| Compound | Space group | Case | Theory | Remark | Result |
|---|---|---|---|---|---|
| OsIr2 | P-4m2, tetragonal | (110)-oriented surface | ML-DFT (r2SCAN) | - | work function Φ 5.1 eV |
| cubic BaTe(100)/tetragonal Sr4P2O(001) interface | - | - | ML-r2SCAN+rVV10 | this method failed a lab check | work of separation 0.6 J/m² |
| CoSi2(111)/SnO monolayer contact | - | - | ML-r2SCAN+rVV10 with HSE06 band edges | this method failed a lab check | Schottky barrier to the conduction band 1.6 eV |
| K2DyCl5 | Pnma, orthorhombic | - | ML-hybrid DFT (HSE06) | 4f levels left out | estimated E_gap 6.3 eV |
| monoclinic HfS3(001) grown on tetragonal Ba3SiO5(112) | - | - | ML-r2SCAN+rVV10 with HSE06 band edges | - | VBO (film relative to the substrate) -1.3 eV |
| ZrFeGa | P63/mmc | (10-10) surface | ML-DFT (r2SCAN) | - | DFT-r2SCAN adsorption energy of atomic fluorine -2.4 eV |
| tetragonal CuMnAs(100)/trigonal Ac2O3(01-11) interface | - | - | ML-r2SCAN+rVV10 | this method failed a lab check | work of separation 1.2 J/m² |
| Sc6SiSe3S2 | C2/m | - | ML-DFT (r2SCAN) | - | G 57 GPa |
| KTl2ZnF5 | Immm, orthorhombic | - | ML-hybrid DFT (HSE06) | - | high-frequency dielectric constant 2.9 |
| FrGaI4 | P21/c | - | ML-r2SCAN+rVV10 | - | electron effective mass m* 1.3 mₑ |
| Fe(110)/LaPO4(010) interface | - | - | ML-r2SCAN+rVV10 | this method failed a lab check | work of separation 0.8 J/m² |
| TiPtSn | F-43m, cubic | - | ML-DFT (r2SCAN) | - | electron effective mass m* 1.0 mₑ |
| InGaAs (In fraction 0.25)/Ge on GaAs(001) | - | - | ML-HSE06+SOC | this method failed a lab check | CBO (second layer relative to the first layer) 0.2 eV |
| O20H20N4 | P-1, triclinic | - | ML-r2SCAN+rVV10 | - | valence-band hole effective mass 21 mₑ |
| amorphous Si38Fe46Nb16 | - | - | ML-DFT (r2SCAN) | a learned potential made the glass | gravimetric density 6.6 g/cm^3 |
| Os8Ir | I4/mmm, tetragonal | - | ML-DFT (r2SCAN) | - | E_form 0.1 eV atom⁻¹ |
| amorphous Si0.9Mg0.1Se1.9/MoS2 monolayer gate stack | - | - | ML-r2SCAN with hybrid band edges | a learned potential made the glass; this method failed a lab check | CBO (insulator relative to the semiconductor) 1.7 eV |
| Cu2ScGaO4 | P-3m1, trigonal | N replacing O | ML-DD-RSH-CAM | further charges may be stable | charge-state transition level (0/-) referenced to the VBM 1.5 eV |
| Sr2Ga2GeO7 | P2_1, monoclinic | - | ML-r2SCAN+rVV10 | - | estimated E_gap 3.8 eV |
| Sr0.5Pb0.5SnO3/LaSc0.25Y0.75O3 on CaTiO3(001) | - | - | an ML model of a dielectric-dependent hybrid+SOC | this method failed a lab check | VBO (first layer relative to the second layer) 0.5 eV |
| CmBN2 | R-3c, rhombohedral | neutral missing N atom, at the N-rich extreme | ML-DFT (r2SCAN) | - | defect formation enthalpy ΔHf 4.4 eV |
| Gd4Ga6O15 | P1, triclinic | - | ML-hybrid DFT (HSE06) | - | high-frequency dielectric constant 3.9 |
| glassy Al-Ga-La-O (cation ratio Al:Ga:La = 46:31:23) | - | - | ML-DFT (r2SCAN) | a learned potential made the glass | per-atom formation energy -3.0 eV atom⁻¹ |
| Ho2O2(SiN2) | P-3m1 | - | ML-DFT (r2SCAN) | - | high-frequency dielectric constant 4.6 |